Estimated by a model fitted to DFT

ML-r²SCAN+rVV10 predicts that orthorhombic nickel diantimonide (010) on orthorhombic Cu3Al(001) has a separation work of 1.63 J/m2.

ML-r²SCAN+rVV10 gives trigonal gallium phosphate (10-12) on cubic boron arsenide (110) a separation work of 1.44 J/m2.

ML-r²SCAN+rVV10 predicts that hexagonal tantalum disilicide (0001) on hexagonal osmium(0001) has a separation work of 5.71 J/m2.

ML-r²SCAN+rVV10 predicts that cubic lanthanum(110) on cubic niobium nitride (100) has a separation work of 2.35 J/m2.

ML-r²SCAN+rVV10 predicts that tetragonal calcium molybdate (101) on rhombohedral copper indium oxide (11-20) has a separation work of 1.01 J/m2.

ML-r²SCAN+rVV10 gives tetragonal ditantalum boride (101) on cubic SmRh(100) a separation work of 4.68 J/m2.

ML-r²SCAN+rVV10 predicts that tetragonal molybdenum dioxide (100) on cubic lithium(110) has a separation work of 2.55 J/m2.

ML-r²SCAN+rVV10 predicts that orthorhombic titanium monoboride (001) on cubic vanadium nitride (100) has a separation work of 4.38 J/m2.

ML-r²SCAN+rVV10 gives monoclinic zirconium tritelluride (001) on tetragonal barium titanate (110) (remark: this method failed a lab check: work of separation) a separation work of 0.46 J/m2.

ML-r²SCAN+rVV10 gives tetragonal hafnium dihydride (101) on rhombohedral nickel(II) sulfide (11-20) a separation work of 2.3 J/m2.

ML-r²SCAN+rVV10 gives P4/mmm K2PtCl4(001) on Fm-3m PbSe(100) a separation work of 0.22 J/m2.

ML-r²SCAN+rVV10 predicts that R3m BaTiO3(11-20) on P63/mmc AgAlO2(10-10) has a separation work of 0.8 J/m2.